Learned estimates of DFT results (not simulated directly).

According to ML-r2SCAN, NiTiSb2F12 in P3 has a clamped-ion permittivity ε_∞ computed with the r2SCAN functional of 2.72.

According to ML-HSE06, InZn2PSe2 in P3m1 has an ion-clamped dielectric constant of 6.94.

At the ML-r2SCAN+U and HSE06 level, Mn11O12 in R-3c shows an ion-clamped dielectric constant of 5.06.

At the ML-r2SCAN level, lutetium digermanate in Pnma shows a clamped-ion permittivity ε_∞ computed with the r2SCAN functional of 3.50.

At the ML-r2SCAN level, ReBa3N4H in I4/mcm shows an ion-clamped dielectric constant of 5.51.

According to ML-r2SCAN, SnO4Se in P212121 has an ion-clamped dielectric constant of 3.55.

At the ML-r2SCAN+U and HSE06 level, SrMn3O4 in C2/c shows an ion-clamped dielectric constant of 4.11.

At the ML-r2SCAN level, BiPbPO5 in Cm shows an ion-clamped dielectric constant of 4.28.

According to ML-r2SCANh, CaSiGeO5 in C2/m has an ion-clamped dielectric constant of 3.16.

At the ML-HSE06 level, NbRbO2 in P63/mmc shows an ion-clamped dielectric constant of 7.77.

At the ML-r2SCAN level, AgNaO in I4/mmm shows an ion-clamped dielectric constant of 4.13.

At the ML-HSE06 level, Al2NbRbO6 in Pmn21 shows an ion-clamped dielectric constant of 2.98.

At the ML-r2SCAN level, Al2Sr3Ge3O12 in P1 shows a clamped-ion permittivity ε_∞ computed with the r2SCAN functional of 3.05.

According to ML-r2SCAN, Zn3V4MgO14 in P21/c has an ion-clamped dielectric constant of 4.03.

At the ML-r2SCAN and HSE06 level, Zn3Ag2F8 in C2/m shows an ion-clamped dielectric constant of 2.33.

According to ML-r2SCAN, MgMn4S5 in C2 has an ion-clamped dielectric constant of 5.16.

At the ML-HSE06 level, KCsGe3B2O10 in P3m1 shows an ion-clamped dielectric constant of 2.57.

According to ML-r2SCAN and r2SCAN+rVV10, LaSeI in Pnma has an ion-clamped dielectric constant of 6.35.

According to ML-HSE06, Bi2Li7K2Sb3O17 in Cc has an ion-clamped dielectric constant of 3.34.

At the ML-r2SCAN level, Bi4K2O7 in C2/c shows a clamped-ion permittivity ε_∞ computed with the r2SCAN functional of 4.15.

According to ML-HSE06, Mg4SrS5 in C2/m has an ion-clamped dielectric constant of 4.79.

According to ML-HSE06, CuMgAlTe3 in P21/c has an ion-clamped dielectric constant of 6.49.

At the ML-r2SCAN level, Ga2Cd2Mg2S7 in Pna21 shows an ion-clamped dielectric constant of 4.77.

At the ML-r2SCAN level, Ca3Ba2Si2N6 in P-1 shows a clamped-ion permittivity ε_∞ computed with the r2SCAN functional of 5.15.

At the ML-HSE06 level, MgP4O8 in C2/m shows an ion-clamped dielectric constant of 2.70.

At the ML-r2SCAN level, Pb3CaS4 in I-43m shows an ion-clamped dielectric constant of 9.9.

At the ML-HSE06 level, Sc2TeS2 in P-3m1 shows an ion-clamped dielectric constant of 8.2.

At the ML-r2SCAN level, Ca2Ni(PO4)2 in C2/m shows an ion-clamped dielectric constant of 2.97.

At the ML-r2SCAN level, Al4ZnAs4Se in R3m shows a clamped-ion permittivity ε_∞ computed with the r2SCAN functional of 7.93.

According to ML-r2SCAN and r2SCAN+rVV10, MgYNaCl6 in P-31c has an ion-clamped dielectric constant of 2.75.

At the ML-r2SCAN level, Cu2Ge2O5 in Cc shows a clamped-ion permittivity ε_∞ computed with the r2SCAN functional of 4.37.

According to ML-r2SCAN, magnesium orthostannate in Fd-3m has an ion-clamped dielectric constant of 3.48.